According to ML-r2SCANh, BaPaTaO<sub>6</sub> [P-31c] (remark: without LO-TO splitting) has a highest Γ-point phonon frequency of 747 cm^-1.
According to ML-r2SCAN+rVV10 with HSE06 band edges, Co<sub>2</sub>Si(100) (Pnma)/CdF<sub>2</sub>(110) (Fm-3m) (remark: this method failed a lab check) has an n-type Schottky barrier of 0.4 eV.
At the ML-r2SCAN and r2SCAN+rVV10 level, Na<sub>2</sub>FeGeS<sub>4</sub> [I-4] shows an ε<sub>∞</sub> of 4.8.
According to ML-r2SCAN+rVV10, Ag2PdSnTe4 [I-42m] has an incompressibility of 53 GPa.
According to ML-HSE06+SOC, In0.5Ga0.5As/In0.1875Al0.8125As0.6875Sb0.3125 on GaSb(001) (remark: this method failed a lab check) has a valence-band offset (In<sub>0.5</sub>Ga<sub>0.5</sub>As minus In<sub>0.1875</sub>Al<sub>0.8125</sub>As<sub>0.6875</sub>Sb<sub>0.3125</sub>) of 0.1 eV.
At the ML-PBEsol+SOC level, Ti<sub>4</sub>CoIr [P4<sub>2</sub>/mmc] shows a ρ(300 K) of 53 μΩ cm.
At the ML model of a dielectric-dependent hybrid+SOC level, a β-Al<sub>1.5</sub>In<sub>0.25</sub>Ga<sub>0.25</sub>O<sub>3</sub>/β-Al<sub>0.75</sub>In<sub>0.5</sub>Ga<sub>0.75</sub>O<sub>3</sub> heterostructure, pseudomorphic on β-Al<sub>0.75</sub>Ga<sub>1.25</sub>O<sub>3</sub>(001) (remark: this method failed a lab check) shows a conduction-band offset (β-Al<sub>0.75</sub>In<sub>0.5</sub>Ga<sub>0.75</sub>O<sub>3</sub> minus β-Al<sub>1.5</sub>In<sub>0.25</sub>Ga<sub>0.25</sub>O<sub>3</sub>) of -0.9 eV.
At the ML-r²SCAN level, LaIn<sub>2</sub> [Imma] shows a ρ(300 K) of 48 μΩ cm.
At the ML-PBEsol level, a (101)-oriented La<sub>5</sub>Si<sub>4</sub> surface [Pnma] shows a workfunction of 2.9 eV.
According to ML-r2SCAN+U, spherocobaltite (CoCO<sub>3</sub>) has a predicted band-gap energy of 3.4 eV.
According to ML-r2SCAN with hybrid band edges, Ti<sub>x</sub>Ge<sub>1−x</sub>O<sub>2</sub> (x = 0.7)/GaN (remark: a learned potential made the glass; this method failed a lab check) has an electron injection barrier of 1.1 eV.
According to ML-r2SCAN+rVV10, lanthanum-antimony-sulfur glass (13 at.% La, 51 at.% Sb and 36 at.% S) (remark: a learned potential made the glass) has a formation energy per atom of -0.5 eV per atom.
At the ML-r2SCAN+U level, a (010)-oriented Ra<sub>2</sub>Ag<sub>2</sub>O<sub>5</sub> surface [Pna2<sub>1</sub>] shows a surface energy per unit area of 0.5 J/m2.
At the ML-r2SCANh level, Ga<sub>2</sub>TaNb<sub>3</sub>O<sub>12</sub> [Cmmm] (remark: without LO-TO splitting) shows a highest Γ-point phonon frequency of 837 cm^-1.
According to ML-r2SCAN+rVV10, NpP<sub>2</sub>O<sub>6</sub>F<sub>2</sub> [C2/m] has a hole effective mass m<sub>p</sub>* of 14 m0.
At the ML-r²SCAN level, Zr<sub>3</sub>Ga<sub>3</sub>C<sub>5</sub> [P6<sub>3</sub>/mmc] shows a predicted band-gap energy of 0.0 eV.
At the ML-HSE06 level, Cs<sub>2</sub>Y<sub>2</sub>ZrTe<sub>6</sub> [C2/m] shows a predicted band-gap energy of 1.4 eV.
According to ML-r2SCAN+rVV10, amorphous C52H32Mg16 at 1.787 g/cm³ (remark: a learned potential made the glass) has a formation energy per atom of 0.1 eV per atom.
According to ML-HSE06+SOC, an In<sub>0.1875</sub>Al<sub>0.8125</sub>As<sub>0.3125</sub>P<sub>0.6875</sub>/InP heterostructure, pseudomorphic on InP(001) (remark: this method failed a lab check) has a valence-band offset (In<sub>0.1875</sub>Al<sub>0.8125</sub>As<sub>0.3125</sub>P<sub>0.6875</sub> minus InP) of 0.0 eV.
According to ML-r²SCAN, Ni<sub>14</sub>B<sub>3</sub>Pt<sub>3</sub> [Aem2] has a ρ(300 K) of 22 μΩ cm.
According to an ML model of the study of adsorption in HSE06 (starting from r2SCAN's structures), a (110)-oriented MgMn<sub>5</sub>S<sub>8</sub> surface [F-43m] has an E<sub>ads</sub> of NH<sub>3</sub> (HSE06) of -1.0 eV.
At the ML-r2SCAN+rVV10 level, a bilayer of CdTeBr (remark: this method failed a lab check) shows an interlayer separation energy of 0.24 J/m2.
According to ML-r2SCAN+rVV10 with HSE06 band edges, Nb<sub>6</sub>C<sub>5</sub>(021) (C2/m)/KCl(100) (Fm-3m) (remark: this method failed a lab check) has an n-type Schottky barrier of 1.4 eV.
At the ML-HSE06 level, CdSnBi2 [I-42d] shows a predicted band-gap energy of 0.0 eV.
According to ML-r²SCAN, SrMnCdPN<sub>2</sub> [P2<sub>1</sub>/c] has an incompressibility of 74 GPa.
At the ML model of a dielectric-dependent hybrid+SOC level, a PbHfO<sub>3</sub>/PbZrO<sub>3</sub> heterostructure, pseudomorphic on PrScO<sub>3</sub>(001) (remark: this method failed a lab check) shows a conduction-band offset (PbZrO<sub>3</sub> minus PbHfO<sub>3</sub>) of 0.0 eV.
According to ML-r²SCAN, a (010)-oriented HfPdGa<sub>2</sub> surface [Cmcm] has a surface energy per unit area of 1.3 J/m2.
According to ML-DD-RSH-CAM, substitutional Tb on the Ba site (Tb<sub>Ba</sub>) in BaHgSe<sub>2</sub> [Pmc2<sub>1</sub>] (remark: further charges may be stable; 4f levels left out) has an ε(0/+) − E<sub>v</sub> of 1.8 eV.
At the ML-r2SCAN+rVV10 level, a (105)-oriented BaMnAs<sub>2</sub> surface [I4/mmm] shows a workfunction of 3.3 eV.
According to ML-r2SCAN+rVV10, Sb<sub>2</sub>S<sub>3</sub> [P2<sub>1</sub>/c] has a shear modulus of 13 GPa.
According to ML-HSE06, Ca<sub>4</sub>Mo<sub>3</sub>O<sub>10</sub> [Cmce] has a hole effective mass m<sub>p</sub>* of 3.1 m0.
At the ML-r2SCAN with hybrid band edges level, amorphous Mg0.6Nb0.4O1.16N0.29 on GaN (remark: a learned potential made the glass; this method failed a lab check) shows an electron injection barrier of 0.7 eV.